Compound	Space group	Case	Theory	Remark	Result
TiAlGdO5	P-1	-	ML-r2SCAN+U	-	hole mass 3.3 m_e
Se (10-10) grown on CuBSe2 (103)	-	-	ML-r2SCAN+rVV10 with HSE06 band edges	-	valence offset (film less substrate) -0.24 eV
interface between TaB2 and O-terminated diamond (001)	-	-	ML-r2SCAN with HSE06 band edges	this method failed a lab check	electron barrier 3.59 eV
interface between Pd3Pb and AlGaN2 (10-10)	-	-	ML-r2SCAN with HSE06 band edges	this method failed a lab check	electron barrier 2.33 eV
Sc3TiMnP5	I-4m2	-	ML-HSE06	-	estimated band gap 0.00 eV
Cu7Mn5	I4mm	(321) facet	ML-r²SCAN	-	surface energy 1.73 J/m²
Cr (110)/anti-anatase-type Mo2N (101) interface	-	-	ML-r2SCAN+rVV10	this method failed a lab check	work of separation 4.11 J/m²
Pt4AgGa3Al8Zr3	P-4m2	-	ML-r²SCAN	-	estimated band gap 0.00 eV
Ca2AgNi2Sb2O8(AsO4)	P21/c	-	ML-r2SCAN+U	-	shear modulus 51 GPa
C14H16N2O8Zn	P-1	(120) facet, from the bulk band edges	ML-r2SCAN+rVV10	-	ionization energy 6.10 eV
ErTe6S8	R-3	(10-10) surface	ML-r²SCAN	-	work function 5.24 eV
Li2UBr6	P43	at 300 K	ML-r2SCAN+U+rVV10	-	isotopically pure lattice thermal conductivity 0.66 W/(m K)
glassy 35.1Al2O3-33.8GeO2-31.1WO3 (mol%)	-	-	ML-r2SCAN with HSE06's shift	a learned potential made the glass; this method failed a lab check	estimated Tauc gap 4.48 eV
LuNiP4O12	C2/c	-	ML-r2SCAN+U	-	bulk modulus 63 GPa
GaLuTe3	Ama2	-	ML-r2SCAN+rVV10	-	electron effective mass 0.34 electron masses
In0.75Al0.25P0.9375Sb0.0625/AlAs interface on CdS(001)	-	-	ML-HSE06 + spin-orbit coupling	this method failed a lab check	hole barrier from the first layer into the second 0.05 eV